About these data: all values are estimated by a machine-learned model of the named method and are neither calculated nor measured. Some random noise has been added.

The value we adopt for the ML-estimated r2SCAN interface segregation energy of the Ru_i defect at the interface of VIr3 on SiGe(110) (remark: an idealized interface) is about -1.7 eV.
For a system consisting of a Cr-for-Cd substitution complexed with interstitial Na in zinc blende CdTe (F4̄3m), the ML-estimated HSE06 complex binding energy (neutral defects, energy released on pairing) is about 0.5 eV.
If you need the pairwise binding energy for one Ta atom in place of a host Te atom directly beside a single H atom replacing Mo in single-layer MoTe2 (remark: all defects neutral), ML-estimated HSE06 gives 3.4 eV.
Density functional theory with ML-estimated HSE06 puts the stepwise interstitial binding energy for an interstitial W atom attached to a complex of one vacancy and four As on adjoining lattice sites in α-germanium (remark: all defects neutral) at about 1.84 eV.
Applied to AgMg(110) in contact with GaN(10-10) across an interface containing B impurities at 1.4e15 cm⁻² (remark: not checked against measurements), ML-estimated r2SCAN gives the work of separation as 1.6 J m-2.
ML-estimated HSE06 Eb (neutral pair from neutral constituents, isolated defects minus complex) for the sulfur–fluorine complex (S_C–F_i) in 3C-silicon carbide (F-43m): about 2.35 eV.
The ML-estimated HSE06 prediction for the complex binding energy (neutral defects, > 0 is attractive) of a nearest-neighbor $\mathrm{O_{C}}$–$\mathrm{In_{C}}$ pair in cubic diamond (C) is 6.18 eV.
The ML-estimated r2SCAN data give the segregation energy (energy change on moving the dopant from inside the semiconductor to its most stable interface site) for Zn at a site normally held by Si at the Si(110) face beneath a layer of PtGe2 (remark: an idealized interface) as -1.5 eV.
As for the silver–antimony complex (Ag_i–Sb_As) in cubic BAs (#216), the binding energy E_b for neutral defects (energy cost of separating the pair) with ML-estimated HSE06 comes out at 0.3 eV.
The table lists the ML-estimated HSE06 complex binding energy (positive means attraction) for neutral defects for the Sr_Si–Ni_i complex in diamond cubic silicon (#227) as about 1.9 eV.
Here the binding energy (positive if they attract) (between neutral defects) for the Br_{O}-Znᵢ complex in A-lanthanum oxide is given by ML-estimated HSE06 as 0.20 eV.
The ML-estimated HSE06 number for the stepwise interstitial binding energy of diamond cubic Si (Fd-3m) containing an interstitial Ta atom attached to a cluster of three Al substituted next to a vacancy (remark: all defects neutral) is 2.4 eV.
Next is the fluorine–platinum complex (F_Sb–Pt_Ga) in zincblende GaSb, where ML-estimated HSE06 puts the binding energy for neutral defects (energy released on pairing) at 0.3 eV.
With exchange and correlation described by ML-estimated HSE06, the binding energy (positive if they attract) (between neutral defects) for Co on Ge's site next to interstitial Au in zinc-blende SiGe (F-43m, an ordered alloy) is about 1.24 eV.
Within the ML-estimated r2SCAN+rVV10 approximation, the relaxed film-substrate work of separation for Pd(111) in contact with VB(111) across an interface containing B at an areal density of 2.9 nm^-2 (remark: this method has passed no lab check, and failed one on pairs that react) takes the value 4.0 J m-2.
The ML-estimated HSE06 total vacancy-dopant binding energy for the N3BiV complex in diamond-cubic Ge (remark: all defects neutral) is 6.8 eV.
Note on an adsorbed B atom and substitutional C on the S site in adjacent positions in the single-layer WS2 lattice: binding energy (energy released when two neutral defects form a neutral pair) with ML-estimated HSE06 is 3.5 eV.
